Estimates, from a fitted model

Columns: ML-estimated band gap [eV]; ML-estimated high-frequency dielectric constant; ML-estimated formation enthalpy [eV/atom]
C2/m Sr2NiB2O6 = 4.21, 3.17, -2.77
Bi₁.₁₇Sb₀.₈₃Te₃ = 0.15, 40.2, -0.14
Ir₀.₆₅₆₆Rh₀.₀₁₃₄Se₂ = 0.63, 15.3, -0.39
HPbC₂N₃O = 3.80, 4.10, -0.15
BaK₂SnS₄ = 3.30, 4.15, -1.45
monoclinic erbium orthoniobate = 4.92, 4.57, -3.46
Cl₆Cs₂CuTi = 1.93, 3.55, -1.90
HfCdAs₂ = 0.71, 13.6, -0.63
K₂Rb₄Pt₃I₁₈ = 1.32, 5.2, -0.86
Ca₃BaP₂O = 1.70, 6.5, -1.87
HfSnTe₄ = 0.40, 14.1, -0.60
Cu1.33Ag0.67ZnSnSe4 = 0.99, 8.7, -0.46
SrPd₂(AsO₄)₂ = 2.01, 3.58, -1.60
Ce4Co3Ge2O7 = 0.96, 8.3, -2.49
K₆Ta₃.₅₃Nb₀.₄₇S₂₂ = 2.00, 4.86, -0.99
Cu2ZnSn0.4Si0.6S4 = 2.17, 6.4, -0.65
Ba1.97Ca0.03MgMoO6 = 2.70, 4.50, -2.91
Gd₃W₂Li₃O₁₂ = 4.01, 4.34, -2.94
GaCuSe2.65 = 1.35, 8.1, -0.53
Fm-3m Cs₂NaCuI₆ = 1.25, 4.57, -1.12
KPm2GdP4O15 = 6.84, 2.97, -3.22
BiOBr₀.₉I₀.₁ = 2.29, 6.5, -1.16
YCuSO = 2.99, 6.1, -2.31
Cs₂Cd₃Ga₁₆O₂₈ = 3.98, 3.28, -2.15